Surrogate-model predictions

According to estimated r2SCAN meta-GGA, interstitial Lu (Lu_i) diffusion in carbon (space group Fd-3m, No. 227) (diamond-cubic, q=+1) has a migration barrier of 2.88 eV.

According to ML-HSE06 hybrid DFT, a B atom occupying a Cd lattice site adjacent to a Mg atom occupying a Cd lattice site (B_Cd–Mg_Cd) in zincblende cadmium(II) telluride has a complex binding energy (p-type limit, EF = Ev, positive if bound) of 0.08 eV.

According to ML-predicted r2SCAN meta-GGA, vacancy-assisted diffusion of substitutional Sr on C sites in carborundum (space group F-43m, No. 216) (3C, q=-4) has a migration barrier of 4.81 eV.

According to surrogate HSE06 hybrid DFT, C on La's site next to interstitial O in rhombohedral LaAlO3 (space group R-3c) (remark: shallow levels aren't counted) has a (4+/3+) thermodynamic transition level above the valence band edge of 0.05 eV.

At the ML-HSE06 hybrid DFT level, interstitial Mn (Mn_i) diffusion in ordered Hf0.5Zr0.5O2 (space group Pc, No. 7) (ordered ferroelectric, q=+3) shows a migration barrier of 2.25 eV.

According to ML-predicted HSE06 hybrid DFT, an I atom occupying an O lattice site adjacent to a W atom occupying a Hf lattice site (I_O–W_Hf) in monoclinic hafnium(IV) oxide (remark: shallow levels aren't counted) has a (7+/5+) thermodynamic transition level above the valence band edge of 0.12 eV.

According to surrogate HSE06 hybrid DFT, a Ge atom occupying a Si lattice site adjacent to the vanadium interstitial in disilicon dinitride oxide (space group Cmc21, No. 36) has a complex binding energy (Ge_Si⁰ + vanadium_i⁰ -> (Ge_Si–vanadium_i)⁰, positive if bound) of 1.19 eV.

According to ML-predicted HSE06 hybrid DFT, Hf on Al's site next to interstitial Na in alpha-Al2O3 (space group R-3c) has a complex binding energy (Hf_Al²⁻ + Na_i⁺ -> (Hf_Al–Na_i)⁻, positive if bound) of 2.05 eV.

According to estimated r2SCAN meta-GGA, interstitial He (He_i) diffusion in zirconium(IV) oxide (space group P42/nmc, No. 137) (tetragonal, q=0) has a migration barrier of 1.3 eV.

At the ML-predicted HSE06 hybrid DFT level, an As atom occupying an Y lattice site adjacent to the vanadium interstitial in cubic yttrium sesquioxide (space group Ia-3, No. 206) (remark: shallow levels aren't counted) shows a (3+/2+) thermodynamic transition level above the valence band edge of 2.32 eV.

At the ML-predicted r2SCAN meta-GGA level, interstitial Lu (Lu_i) diffusion in titanium(IV) oxide (space group P42/mnm, No. 136) (rutile, q=+3) shows a migration barrier of 1.57 eV.

According to ML-estimated HSE06 hybrid DFT, an As atom occupying a N lattice site adjacent to the Cu interstitial (As_N–Cu_i) in wurtzite gallium mononitride (remark: shallow levels aren't counted) has a (2+/+) thermodynamic transition level above the valence band edge of 0.7 eV.

At the ML-estimated HSE06 hybrid DFT level, Be on Si's site next to Ga on Si's site in diamond cubic Si (space group Fd-3m) shows a complex binding energy (neutral defects, positive if bound) of 0.3 eV.

At the ML-predicted HSE06 hybrid DFT level, a Ge atom occupying an In lattice site adjacent to a Mn atom occupying an In lattice site (Ge_In–Mn_In) in bixbyite diindium trioxide (space group Ia-3, No. 206) (remark: shallow levels aren't counted) shows a (2+/+) thermodynamic transition level above the valence band edge of 1.19 eV.

At the ML-predicted HSE06 hybrid DFT level, a Ca atom occupying a Mg lattice site adjacent to the Co interstitial (Ca_Mg–Co_i) in rocksalt magnesium monoxide (remark: shallow levels aren't counted) shows a (3+/2+) thermodynamic transition level above the valence band edge of 0.97 eV.

At the ML-predicted HSE06 hybrid DFT level, a C atom occupying a Zr lattice site adjacent to a Si vacancy (C_Zr–V_Si) in zircon (ZrSiO4) shows a complex binding energy (C_Zr⁰ + V_Si⁻ -> (C_Zr–V_Si)⁻, positive if bound) of 1.54 eV.

At the surrogate HSE06 hybrid DFT level, a vacancy of Si next to interstitial Cu in alpha-quartz SiO2 (space group P3221) (remark: shallow levels aren't counted) shows a (0/-) thermodynamic transition level above the valence band edge of 3.44 eV.

At the surrogate HSE06 hybrid DFT level, a Be atom occupying a B lattice site adjacent to a Sn atom occupying a B lattice site (Be_B–Sn_B) in cubic boron monoarsenide (space group F-43m, No. 216) shows a complex binding energy (n-type limit, EF = Ec, positive if bound) of 0.45 eV.

According to ML-HSE06 hybrid DFT, a N atom occupying an O lattice site adjacent to a Si atom occupying an O lattice site (N_O–Si_O) in rutile tin(IV) oxide (space group P42/mnm, No. 136) has a complex binding energy (N_O⁰ + Si_O³⁺ -> (N_O–Si_O)³⁺, positive if bound) of 3.25 eV.

According to ML-estimated HSE06 hybrid DFT, a Fe atom occupying a Ti lattice site adjacent to a Fe atom occupying a Ti lattice site (Fe_Ti–Fe_Ti) in antiferrodistortive strontium titanium trioxide has a complex binding energy (Fe_Ti²⁻ + Fe_Ti²⁻ -> (Fe_Ti–Fe_Ti)⁴⁻, positive if bound) of -0.29 eV.

According to ML-estimated HSE06 hybrid DFT, O on Ge's site next to interstitial Ni in zinc-blende SiGe (space group F-43m) (an ordered alloy) has a complex binding energy (neutral defects, positive if bound) of 0.98 eV.

At the ML-HSE06 hybrid DFT level, a Cd atom occupying an In lattice site adjacent to a Ga atom occupying a P lattice site (Cd_In–Ga_P) in cubic indium monophosphide (space group F-43m, No. 216) shows a complex binding energy (EF = Ev + Eg/2, positive if bound) of 0.62 eV.

At the ML-r2SCAN meta-GGA level, interstitial P (P_i) diffusion in indium gallium zinc oxide (space group P2/m, No. 10) (ordered crystalline, q=+3) shows a migration barrier of 1.69 eV.

At the surrogate HSE06 hybrid DFT level, C at a substitutional site adjacent to Sb at a substitutional site (C_Ge–Sb_Ge) in germanium-I (remark: shallow levels aren't counted) shows a (+/0) thermodynamic transition level above the valence band edge of 0.64 eV.

At the ML-predicted HSE06 hybrid DFT level, Ni on Be's site next to interstitial N in wurtzite BeO (space group P63mc) (remark: shallow levels aren't counted) shows a (3-/4-) thermodynamic transition level above the valence band edge of 7.83 eV.

At the estimated r2SCAN meta-GGA level, interstitial As (As_i) diffusion in zinc monoxide (space group P63mc, No. 186) (wurtzite, q=+5) shows a migration barrier of 1.99 eV.

At the surrogate r2SCAN meta-GGA level, vacancy-assisted diffusion of substitutional Ba on Si sites in nickel monosilicide (space group Pnma, No. 62) (orthorhombic) shows a migration barrier of 2.27 eV.

At the ML-predicted HSE06 hybrid DFT level, a Nb atom occupying a Ga lattice site adjacent to the Ni interstitial (Nb_Ga–Ni_i) in zincblende gallium(III) antimonide shows a complex binding energy (n-type limit, EF = Ec, positive if bound) of 0.12 eV.

According to estimated HSE06 hybrid DFT, a Se atom occupying a S lattice site adjacent to the O interstitial (Se_S–O_i) in 2H-moly disulfide (space group P63/mmc, No. 194) has a complex binding energy (Se_S⁰ + O_i⁰ -> (Se_S–O_i)⁰, positive if bound) of -0.07 eV.

According to estimated r2SCAN meta-GGA, vacancy-assisted diffusion of substitutional Hf on Ni sites in nickel (space group Fm-3m, No. 225) (fcc) has a migration barrier of 1.43 eV.

According to ML-HSE06 hybrid DFT, interstitial Zr (Zr_i) diffusion in yttrium oxide fluoride (space group R-3m, No. 166) (rhombohedral, q=+4) has a migration barrier of 2.1 eV.

According to ML-estimated HSE06 hybrid DFT, a F atom occupying an O lattice site adjacent to the Ni interstitial (F_O–Ni_i) in beta-gallium sesquioxide (remark: shallow levels aren't counted) has a (3+/2+) thermodynamic transition level above the valence band edge of 2.03 eV.